crystal  space group  theory  remark  result
BaInSi2AgTe2S2  P-1  ML-DFT-r2SCAN  -  electronic contribution to the dielectric constant 8.5
O5 Pb3 S1  Cmc2₁  ML-r2SCAN+rVV10  without LO-TO splitting  ω_max(Γ) 1020 1/cm
R-3m RbTbS2(10-14) on I4/mcm RbN3(100), fit 2  -  ML-r2SCAN+rVV10  this method failed a lab check  interface separation energy 0.48 J/m²
glassy Bi₂O₃–Al₂O₃–Y₂O₃ (45 mol% Bi₂O₃, 42 mol% Al₂O₃, 13 mol% Y₂O₃)  -  ML-r2SCAN with HSE06's shift  a learned potential made the glass; this method failed a lab check  predicted E_g (Tauc) 3.60 eV
CaNb4Ge2  I4/mcm  ML-DFT-r2SCAN  -  predicted electronic band gap 0.00 eV
B4 Cr1 V1  P6/mmm  ML-DFT-r2SCAN  -  formation energy -0.57 eV/atom
K3 La3 Pa1 S8  R3̄m  ML-r2SCAN+rVV10  -  average electron effective mass 1.15 m₀
glassy Ga₁₄Ge₄Se₈₂ (at.%)  -  ML-r2SCAN+D3  a learned potential made the glass  predicted band gap (tail states excluded) 1.38 eV